## amorphous As44Mg32Ta24 oxide
ML-DFT (r2SCAN) results
remark: a learned potential made the glass
estimated energy gap including band tails: 3.63 eV

## glassy Ti0.52Si0.35Sc0.13O1.79N0.09
ML-hybrid DFT (HSE06) results
remark: a learned potential made the glass
estimated energy gap including band tails: 3.82 eV

## glassy SiO2-Sc2O3 (molar ratio 90.7:9.3)
ML-hybrid DFT (HSE06) results
remark: a learned potential made the glass
estimated energy gap including band tails: 5.84 eV

## glassy Se46Te23As22S9
ML-r2SCAN+D3 results
remark: a learned potential made the glass
estimated E_gap (excl. tail states): 1.33 eV

## glassy Al2O3-SiO2-Sc2O3 (molar ratio 34.6:46.2:19.2)
ML-DFT (r2SCAN) results
remark: a learned potential made the glass
estimated energy gap including band tails: 4.27 eV

## glassy La2O3-Y2O3-SiO2-Ta2O5 (molar ratio 45.5:25:21.4:8)
ML-DFT (r2SCAN) results
remark: a learned potential made the glass
estimated energy gap including band tails: 4.10 eV

## amorphous Sb19Si10Ga5Se66
ML-hybrid DFT (HSE06) results
remark: a learned potential made the glass
estimated E_gap (excl. tail states): 2.12 eV

## amorphous Si51Ta28Ti21 oxide
ML-hybrid DFT (HSE06) results
remark: a learned potential made the glass
estimated energy gap including band tails: 4.72 eV

## amorphous Sr54Si38Ti8 oxide
ML-DFT (r2SCAN) results
remark: a learned potential made the glass
estimated energy gap including band tails: 3.72 eV

## glassy SiO2-SrO (molar ratio 83:17)
ML-DFT (r2SCAN) results
remark: a learned potential made the glass
estimated energy gap including band tails: 4.37 eV

## glassy Te55S27As18
ML-r2SCAN+D3 results
remark: a learned potential made the glass
estimated E_gap (excl. tail states): 1.09 eV

## glassy Te36Se33Ge24As7
ML-r2SCAN+D3 results
remark: a learned potential made the glass
estimated E_gap (excl. tail states): 1.21 eV

## glassy Al2O3-SiO2-Ta2O5-TiO2 (molar ratio 28.1:46:15.8:10.1)
ML-DFT (r2SCAN) results
remark: a learned potential made the glass
estimated energy gap including band tails: 3.37 eV

## amorphous Er60Sr35Si5 oxide
ML-DFT (r2SCAN) results
remark: a learned potential made the glass
estimated energy gap including band tails: 3.63 eV

## amorphous Si39As26Se35
ML-hybrid DFT (HSE06) results
remark: a learned potential made the glass
estimated E_gap (excl. tail states): 2.25 eV

## glassy Si0.5Al0.5O1.01N0.5
ML-DFT (r2SCAN) results
remark: a learned potential made the glass
estimated energy gap including band tails: 3.50 eV

## glassy Se81Sb11Ge8
ML-hybrid DFT (HSE06) results
remark: a learned potential made the glass
estimated E_gap (excl. tail states): 1.94 eV

## glassy GeO2-Sc2O3 (molar ratio 97.4:2.6)
ML-DFT (r2SCAN) results
remark: a learned potential made the glass
estimated energy gap including band tails: 3.75 eV

## glassy Se78Ge16Ga6
ML-r2SCAN+D3 results
remark: a learned potential made the glass
estimated E_gap (excl. tail states): 1.62 eV

## glassy S67Te15Ge11Ga7
ML-hybrid DFT (HSE06) results
remark: a learned potential made the glass
estimated E_gap (excl. tail states): 2.11 eV

## Si<sub>0.73</sub>Y<sub>0.27</sub>O<sub>1.624</sub>N<sub>0.161</sub> glass
ML-hybrid DFT (HSE06) results
remark: a learned potential made the glass
estimated energy gap including band tails: 5.08 eV

## amorphous Sb55Y23Ta22 oxynitride with 15% N
ML-hybrid DFT (HSE06) results
remark: a learned potential made the glass
estimated energy gap including band tails: 3.39 eV

## amorphous Sc54Sb38Al8 oxide
ML-DFT (r2SCAN) results
remark: a learned potential made the glass
estimated energy gap including band tails: 3.34 eV

## glassy Ga2O3-Ta2O5 (molar ratio 82:18)
ML-hybrid DFT (HSE06) results
remark: a learned potential made the glass
estimated energy gap including band tails: 4.46 eV